Values estimated by a neural network (not calculations).

| formula | space group | method | result |
|---|---|---|---|
| Ca4As3P | P4/mmm | ML-r²SCAN | ε1 at 633 nm 0.1 |
| triclinic O12 P4 Te1 | P-1, triclinic | ML-r²SCAN+U | valence band DOS mass 9.9 m_e |
| tetragonal Co3 Pd4 Zn1 | P4mm, tetragonal | ML-r²SCAN | E-modulus 179 GPa |
| tetragonal Ca1 Na2 O2 | I-42d, tetragonal | ML-r²SCAN | predicted band gap including spin-orbit coupling 2.91 eV |
| orthorhombic F4 In1 Na1 | Pbcn, orthorhombic | ML-r²SCAN | me*[001] 0.58 m_e |
| tetragonal Ga1 O24 Rb6 Sc13 | P-42m, tetragonal | ML-r²SCAN | energy separation ΔE to the next valence band 0.001 eV |
| SrGeSF | R-3m | ML-r²SCAN | atomization energy per atom 4.63 eV atom⁻¹ |
| triclinic Cl18 Li1 Na6 Ti5 | P-1, triclinic | ML-r²SCAN+U+rVV10 shifted to the HSE06 gap | ideal solar cell efficiency for a 0.5 μm thick absorber with direct absorption only 17.4 % |